Values estimated by a neural network for known or invented materials (not first-principles results)

The (112̄0) surface plane of HgSrO₂ (mercury strontium oxide) (space group #166) was studied in ML-r2SCAN, where its γ_surf equals 0.5 J/m^2.